Estimated by a model fitted to DFT

ML-predicted r²SCAN+rVV10 predicts that Pm-3m RuAl(100) on top of P21/c NdS2(010) (remark: this method failed a lab check: work of separation) has a work of separation of 2.93 J/m².
ML-predicted r²SCAN+rVV10 predicts that I4/mcm Zr2Ni(211) on top of Fm-3m SrF2(111) (remark: this method failed a lab check: work of separation) has a work of separation of 1.04 J/m².
ML-predicted r²SCAN+rVV10 gives Fm-3m Ni(100) on top of Pm-3n Mo3Si(111) a work of separation of 4.48 J/m².
ML-predicted r²SCAN+rVV10 predicts that I4/mcm Mo2B(211) on top of P4/mmm FeNi(001) has a work of separation of 4.97 J/m².
ML-predicted r²SCAN+rVV10 predicts that P4/mmm MnIr(101) on top of P6/mmm ZrB2(11-20) has a work of separation of 4.02 J/m².
ML-predicted r²SCAN+rVV10 predicts that R-3m PdCoO2(01-15) on Fm-3m HgPo(110) has a work of separation of 1.9 J/m².
ML-predicted r²SCAN+rVV10 predicts that Pm-3m MgAu(111) on top of Fm-3m Th(111) has a work of separation of 2.48 J/m².
ML-predicted r²SCAN+rVV10 gives Cmcm Zr3AlN(010) on Fddd TiGe2(010) a work of separation of 3.33 J/m².
ML-predicted r²SCAN+rVV10 gives Pnma CoB(001) on top of P63/mmc Ru(10-10) a work of separation of 5.05 J/m².
ML-predicted r²SCAN+rVV10 gives P21/m NbSe3(001) on top of Fm-3m Al(100) a work of separation of 0.9 J/m².
ML-predicted r²SCAN+rVV10 gives Ga(010) on OsB2(110) (ruthenium diboride structure) (remark: this method has passed no lab check, and failed one on pairs that react) a work of separation of 2.52 J/m².
ML-predicted r²SCAN+rVV10 predicts that Fm-3m Rh(100) on top of Immm Li2PdO2(011) (remark: this method failed a lab check: work of separation) has a work of separation of 1.28 J/m².